Neither calculated nor measured, every value below is a machine-learned model's estimate of what the named method would find. Some random noise has been added.

The estimated HSE06 hybrid DFT data give the pair binding energy for neutral pair from neutral constituents (positive means attraction) for v(As)-Bi(In) in CuAu-type In₀.₅Ga₀.₅As (an ordered alloy) as 2.1 eV.
Next is a substitutional Cu impurity adjacent to an Au interstitial defect in diamond-cubic Ge (Fd-3m), where estimated HSE06 hybrid DFT puts the binding energy (positive if they attract) (between neutral defects) at 1.81 eV.
The entry for interstitial Ta at the interface that SiGe(110) forms with NbSi<sub>2</sub> (remark: an idealized interface) records the estimated r2SCAN meta-GGA segregation energy per atom (most stable interface position minus a position inside the semiconductor) as about -2.8 eV.
For a system consisting of a film of Rh(001) on fluorite-type ThO<sub>2</sub>(111) with 13.9 atoms/nm² of B at the interface (remark: this method failed a lab check: a work of adhesion's change between two substrates), the estimated r2SCAN+rVV10 relaxed film-substrate work of separation is 1.6 J/m².
Density functional theory with estimated r2SCAN meta-GGA puts the segregation energy (negative when the best interface site is more stable than a site inside the semiconductor) for the Nb<sub>5</sub>Si<sub>3</sub>/Ge(001) heterointerface hosting one Se atom in place of a host Ge atom (remark: an idealized interface) at -2.49 eV.
When diamond cubic elemental silicon (Fd-3m, No. 227) containing interstitial Li attached to the Te2V cluster (remark: all defects neutral) is treated with estimated HSE06 hybrid DFT, the interstitial-to-cluster binding energy is 1.6 eV.
Estimated HSE06 hybrid DFT puts the binding energy E_b for neutral pair from neutral constituents (isolated defects minus complex) for the (H_Ge + Be_Si) complex in zinc blende GeSi (long-range-ordered alloy) at about 1.5 eV.
The predicted complex binding energy (neutral pair from neutral constituents, energy released on pairing) for Li on Si's site next to interstitial Ni in diamond cubic Si (Fd-3m), using estimated HSE06 hybrid DFT, is about 2.64 eV.
Property: binding energy (positive means attraction) for neutral pair from neutral constituents; system: a Sn vacancy neighboring a substitutional Nb impurity at the Sn site in α-tin monoxide; estimated HSE06 hybrid DFT value: 1.35 eV.
Checked the estimated r2SCAN meta-GGA segregation energy per atom (most stable interface position minus a position inside the semiconductor) for the In/Ge(110) heterointerface hosting Li at an interstitial site (remark: an idealized interface) and got -0.4 eV.
Going by estimated HSE06 hybrid DFT, the pair binding energy (neutral defects, positive = bound) for the Nb_i–Zn_Al pair in 2H-AlN should be 6.00 eV.
For reference, the estimated HSE06 hybrid DFT trap binding energy (last interstitial only, all species neutral, positive if trapped) for the Zn interstitial bound to the vacancy-centred Si4V cluster in diamond-cubic Ge (Fd-3m) is 5.0 eV.
Estimated relaxed interfacial work of separation for Hf(0001) in contact with ZrO<sub>2</sub>(210) (polar orthorhombic hafnia type) across an interface containing 12.9 atoms/nm² of N (remark: not checked against measurements) (estimated r2SCAN meta-GGA): 1.8 J/m².
This section concerns the RuAl(110)/α-MoB-type WB(112) interface after the addition of H at a coverage of 0.75 ML (remark: not checked against measurements), whose relaxed separation work in estimated r2SCAN meta-GGA is about 2.1 J/m².
Property: relaxed film-substrate work of separation; system: the Hf(0001)/Hf-ended aluminium diboride-type HfB<sub>2</sub>(0001) stack with an amount of C equivalent to 1.00 ML between the layers (remark: not checked against measurements); estimated r2SCAN meta-GGA value: 5.04 J/m².
Entry for substitutional In on the Ge site at the plane of contact between CoSi<sub>2</sub> and Ge(001) (remark: an idealized interface): estimated r2SCAN meta-GGA segregation energy = about -1.2 eV.
Going by estimated r2SCAN meta-GGA, the segregation energy for substitutional Sn on the Si site at the interface of Si(001) with an overlayer of RhBi (relaxed from COD 9008914) (remark: an idealized interface) should be 0.1 eV.
Evaluating the segregation energy per dopant atom for the Te_Si substitutional defect at the interface of FeCo<sub>2</sub>Si (Heusler type) on Si(110) (remark: an idealized interface) with estimated r2SCAN meta-GGA gives about -1.7 eV.
